Surrogate-model predictions

At the estimated r2SCAN+rVV10 level, F-43m TiPtGe(100) covered by Fd-3m YIr₂(100) (remark: this method failed a lab check: work of separation) shows a work per unit area to separate the interface into two free surfaces of 3.5 J/m2.

At the estimated r2SCAN+rVV10 level, R-3m GST124(0001) covered by Fm-3m tantalum carbide (100) (remark: this method failed a lab check: work of separation) shows a work per unit area to separate the interface into two free surfaces of 0.68 J/m2.

At the estimated r2SCAN+rVV10 level, Pnma Pt2Ge3(001) on Cmc21 Y3GaO6(110) (remark: this method failed a lab check: work of separation) shows a work per unit area to separate the interface into two free surfaces of 1.22 J/m2.

At the estimated r2SCAN+rVV10 level, P6₃/mmc molybdenum ditelluride (0001) covered by Pm-3n trichromium silicide (111) (remark: this method failed a lab check: work of separation) shows a work per unit area to separate the interface into two free surfaces of 1.72 J/m2.